Machine-learning estimates, not calculations

ML-estimated HSE06 gives one F atom in an interstitial position as a nearest neighbour of Ca occupying one Mo site in molybdenite (MoS2) in P63/mmc (remark: shallow levels aren't counted) a 0/-1 transition level relative to the CBM (downward) of 1.29 eV.

ML-predicted HSE06 gives substitutional Ge on the Si site and B substituting for C side by side in 3C-SiC (remark: shallow levels aren't counted) a ε(0/-1) − E_V of 0.77 eV.

ML-estimated HSE06 predicts that As on N's site next to interstitial Fe in wurtzite AlN (remark: shallow levels aren't counted) has a +1/0 charge-state transition energy above the VBM of 3.46 eV.

estimated HSE06 gives a nearest-neighbor pair of an O interstitial and a S atom occupying an O site in C-type Y2O3 (remark: shallow levels aren't counted) a transition level below conduction band (0/-2) of 2.63 eV.

ML-HSE06 gives an extra Zr atom between lattice sites as a nearest neighbour of one Ta atom in place of a host Zr atom in zircon, ZrSiO4 a binding energy (positive if they attract) (Ta_Zr(+1) + Zr_i(+2) → Ta_Zr–Zr_i(+3)) of -0.08 eV.

estimated HSE06 gives Zn occupying one Cd site immediately neighbouring one Sn atom in place of a host Cd atom in zinc-blende CdTe an energy gain upon Sn_Cd(+2) + Zn_Cd(0) → Sn_Cd–Zn_Cd(+2) of 0.09 eV.

surrogate HSE06 gives substitutional As on the Sr site with Mg substituting for Sr as its nearest neighbour in antiferrodistortive SrTiO3 a neutral complex dissociation energy of 0.08 eV.

ML-estimated r2SCAN predicts that the Sb_Ta–V_Ta complex in TaC (rock-salt) has an activation energy for migration of 4.63 eV.